Values estimated by a neural network (not first-principles results)

Crystal	Space group	System	Method	Remark	Result
YRh2 contact to Si(110), with Sc segregation	-	-	ML-r2SCAN with HSE06 band edges	this method failed a lab check	electron barrier height 0.50 eV
Ca2ZnPSb	P2_1/m	-	ML-r²SCAN	-	effective mass of holes 0.226 m₀
(11-3)-oriented Cd(IO3)2 surface	P2_1/c	-	ML-r2SCAN+rVV10	-	γ_surf 0.63 J/m^2
amorphous SiO2/HfO2 with an oxide layer of Al, at 10.9×10¹⁴ cations/cm²	-	-	ML-r²SCAN	a learned potential made the glass; this method failed a lab check; the HfO2 is largely crystalline	V_t shift 0.200 V
Na2Sc2NpS6	C2/m	Np and Na on each other's sites, charge: 0	ML-r²SCAN	-	site-exchange energy for two neighboring atoms 1.44 eV
Nb4VTe4	P2/m	-	ML-r²SCAN	-	predicted energy band gap 0.00 eV
ErSb on 3C-SiC(110)	-	-	ML-r2SCAN with HSE06 band edges	this method failed a lab check; 4f levels left out	electron barrier height 0.65 eV
(111)-oriented CaAgGa3 surface	Cmmm	-	ML-r²SCAN	-	E_vac − E_F 3.86 eV